CoThCl6 (space group P21/c, no. 14)
functional: ML-r²SCAN+U+rVV10
electron effective mass m*: 38 m0

LuAsS (space group P213, no. 198)
functional: ML-r²SCAN
electron effective mass m*: 0.6 m0

C16H19SO3 (space group P-1, no. 2)
functional: ML-r²SCAN+rVV10
electron effective mass m*: 8 m0

InSb2S4Cl (space group C2/m, no. 12)
functional: ML-r²SCAN+rVV10
electron effective mass m*: 0.4 m0

LiCd2Zn2AlS6 (space group C2/m, no. 12)
functional: ML-r²SCAN+rVV10
electron effective mass m*: 0.26 m0

CoPO3 (space group P-421c, no. 114)
functional: ML-r²SCAN
electron effective mass m*: 18 m0

MgNbV7ZnTe10 (space group I222, no. 23)
functional: ML-r²SCAN+rVV10
electron effective mass m*: 3 m0

MgBeSn2P4 (space group I-4, no. 82)
functional: ML-r²SCAN
electron effective mass m*: 0.4 m0

LiAl2PS2 (space group I-4m2, no. 119)
functional: ML-r²SCAN+rVV10
electron effective mass m*: 0.4 m0

NaTl3Nb4O9(VO4)2 (space group Ama2, no. 40)
functional: ML-r²SCAN
electron effective mass m*: 1.9 m0

RaRhF6 (space group R-3m)
functional: ML-r²SCAN
electron effective mass m*: 20 m0

AgSbOSe (space group P21/m, no. 11)
functional: ML-r²SCAN
electron effective mass m*: 0.4 m0